Machine-learning estimates, not calculations

Task: estimate the surrogate r2SCAN+rVV10 result for La2BiO2(103) (I4/mmm) on a BeTe(110) (F-43m) substrate (remark: this method failed a lab check: work of separation).
Answer: work of interfacial separation 0.75 J/m²

Q: What does surrogate r2SCAN+rVV10 give for Li(110) deposited on KBr(110) (rock salt structure) (remark: this method failed a lab check: a work of adhesion's change between two substrates)?
A: The work of separation (WoS) is 0.36 J/m².

Task: estimate the surrogate r2SCAN+rVV10 result for SrPd2(100) (Fd-3m) on a ScS(100) (Fm-3m) substrate.
Answer: work of interfacial separation 1.5 J/m²

Q: What does surrogate r2SCAN+rVV10 give for CuPd(110) deposited on Mo-terminated Mo3Si(001) (A15 structure) (remark: this method has passed no lab check, and failed one on pairs that react)?
A: The work of separation (WoS) is 3.68 J/m².

Task: estimate the surrogate r2SCAN+rVV10 result for GeAsSe(001) (Pnna) on a Cs2PbCl6(100) (Fm-3m) substrate.
Answer: work of interfacial separation 0.13 J/m²

Q: What does surrogate r2SCAN+rVV10 give for SrMg(110) (Pm-3m) on a Mo3Si(100) (Pm-3n) substrate?
A: The work of interfacial separation is 2.24 J/m².

Q: What does surrogate r2SCAN+rVV10 give for HfB2(10-11) (P6/mmm) on a MgSe2(100) (Pa-3) substrate (remark: this method failed a lab check: work of separation)?
A: The work of interfacial separation is 2.24 J/m².

Q: What does surrogate r2SCAN+rVV10 give for GaSb(110) (F-43m) on a Sr3P4(110) (Fdd2) substrate?
A: The work of interfacial separation is 0.81 J/m².

Q: What does surrogate r2SCAN+rVV10 give for Al(111) deposited on Al-terminated Ta2AlC(0001) (211 MAX structure) (remark: this method has passed no lab check, and failed one on pairs that react)?
A: The work of separation (WoS) is 2.37 J/m².

Task: estimate the surrogate r2SCAN+rVV10 result for Cd(10-11) (P63/mmc) on a Pt(100) (Fm-3m) substrate.
Answer: work of interfacial separation 3.74 J/m²

Task: estimate the surrogate r2SCAN+rVV10 result for Ti3O(10-10) (P-31c) on a Lu2Si2O7(110) (C2/m) substrate (remark: this method failed a lab check: work of separation).
Answer: work of interfacial separation 1.67 J/m²

Q: What does surrogate r2SCAN+rVV10 give for Pd(111) deposited on GeO2(0001) (quartz structure) (remark: this method failed a lab check: a work of adhesion's change between two substrates)?
A: The work of separation (WoS) is 0.59 J/m².